Predictions of a model fitted to DFT for real and hypothetical materials (not first-principles results):

Compound & Functional & Remark & Electron barrier [eV] \\
\hline
amorphous Er0.7Si0.3O1.65 on monolayer WS2 & ML-r2SCAN with hybrid band edges & a learned potential made the glass; this method failed a lab check; 4f levels left out & 2.8 \\